Values estimated by a neural network for possibly hypothetical materials (not calculations):

Formula	Symmetry	Functional	low-frequency dielectric constant
Pt2PdCs6S6	Pmma	ML-DFT (r2SCAN)	9.1
Ir14In2Lu4Sr7O37	Pc	ML-DFT (r2SCAN)	15.6
KSb2	C2/m	ML-r2SCAN and r2SCAN+rVV10	14.4
Rb4YSiRu3O13	P-1	ML-r2SCAN, with HSE06's ε∞	13.5
TiSrO3	R-3	ML-DFT (r2SCAN)	21.5
YCoB2O6	P2/c	ML-r2SCAN+U and HSE06	11.3
CuLuO3	P21212	ML-r2SCAN and HSE06	15.0
TlMo3B4O12	R32	ML-r2SCAN+U and HSE06	10.5
ZrHf2Se6	P-31m	ML-DFT (r2SCAN)	39.0
Mo4U2K6O21	P-1	ML-r2SCAN and HSE06	7.8
Si3Sb2P4Se21	Imm2	ML-DFT (r2SCAN)	8.9
SiN	Cmc21	ML-DFT (r2SCAN)	7.9
MoSr3O6	P21/c	ML-r2SCANh	24.8
fenaksite (FeNaKSi4O10)	-	ML-r2SCAN+U, with HSE06's ε∞	6.22
Sr4TiAl2N2O5	Fd-3m	ML-PBEsol+U	17.4
SrNbP2O8	C2/m	ML-r2SCAN and HSE06	11.2
ordered Mg0.5Zn0.5TaNbO6	Cm	ML-r2SCAN and HSE06	41.0
Ba2MnF7	C2/c	ML-r2SCAN+U+rVV10 and HSE06	9.1
In2PbI8	C2/m	ML-r2SCAN and r2SCAN+rVV10	9.0
H33C22Br6N5	P-1	ML-r2SCAN+rVV10 and HSE06	4.42
ordered ZnSe0.25S1.75	P321	ML-DFT (r2SCAN)	12.7
Cd9LuSe9ClO31	P-1	ML-r2SCAN and r2SCAN+rVV10	9.3
In3SiCN3	Pmn21	ML-DFT (r2SCAN)	12.5
CaCO3	R-3c	ML-r2SCAN+U and HSE06	8.3
Hg2SiS4	I-42m	ML-B3LYP	14.8
Ag2BaGeTeS3	P1	ML-r2SCAN and r2SCAN+rVV10	12.6
AgBa8As5	I-4	ML-r2SCAN and r2SCAN+rVV10	22.5
V3Ca3Sr2O13	P63/m	ML-r2SCAN+U, with HSE06's ε∞	10.6
ordered Cs0.5K0.5FeBr4	P-1	ML-r2SCAN+U+rVV10 and HSE06	5.83
Cu2CaO3	Cmmm	ML-DFT (r2SCAN)	13.4
Al2KSiNO4	Pca21	ML-r2SCAN and HSE06	7.1
RaMo3O10	P21/c	ML-r2SCAN0	17.9